Estimates, from a fitted model

For each compound: ML-estimated static dielectric constant; ML-estimated high-frequency dielectric constant; ML-estimated formation enthalpy [eV/atom]; ML-estimated total thermal conductivity [W/(m K)]
CdCe2Se5Sr is 16.5 6.5 -1.91 0.9
Ce3NOSe2 is 17.9 6.1 -2.55 1.8
Al6O12W is 15.3 3.6 -3.14 5.4
Li2MnO4Se is 8.1 3.1 -1.84 2.1
Ba2HgO7Si2 is 10.1 3.1 -2.85 1.7
CoO6VW is 21.1 5.6 -2.10 3.0
H6I5K3Sr4 is 8.6 3.7 -1.20 1.2
Y2Si0.75Ge0.25O5 [C2/c] is 11.2 3.3 -3.62 3.3
Ba1.728Sr0.192Nd0.04Ce0.04CoGe2O7 is 9.5 3.1 -2.41 1.9
PbZr0.35Ti0.65O3 is 279 5.8 -2.58 1.7
Ag0.752Na0.188Ba2CuO4.08 is 16.8 5.6 -1.87 1.4
CeGe3N5 is 14.6 5.3 -0.62 9
Ba1.92Nd0.04Ce0.04Mg0.8Fe0.2Ge2O7 is 9.6 3.0 -2.65 1.9
BaCuI2O3Sr2 is 9.9 4.1 -2.37 1.5
AsO3Tl3 is 17.1 5.9 -1.00 0.77
Sr5Ta3.14Nb0.86O15 is 33.5 4.2 -3.30 1.5
Bi0.1Lu0.9AsS4 is 11.9 6.0 -0.84 1.5
CaO3Tb is 22.1 4.0 -3.44 3.6
K0.3Li0.7ZnF3 is 8.6 2.1 -2.88 3.0
AsFeHNaO5 is 10.5 3.4 -1.61 3.6
H3Na5O4 is 7.5 2.3 -1.49 5.9
AgTa0.34Nb0.66O3 is 356 6.0 -2.12 1.6
Bi0.8Y0.2VO4 is 32.4 5.3 -2.18 1.5
B9HoO17Pb2 is 13.6 3.3 -2.57 2.7
S4Sr3 is 11.5 4.8 -2.05 1.7
AgTa0.91Nb0.09O3 is 361 5.6 -2.22 2.6
AgBiO8TeW is 31.6 5.1 -1.40 1.2
PbTi0.95Hf0.05O3 is 122 5.8 -2.53 2.3
Ge5STe4 is 90 33 -0.23 1.0
Ga2Na2O10Pr2S is 12.9 3.1 -2.64 1.8
DyO6TaZr is 25.4 4.5 -3.61 2.6
B2Ni2O5 is 7.4 3.4 -2.04 9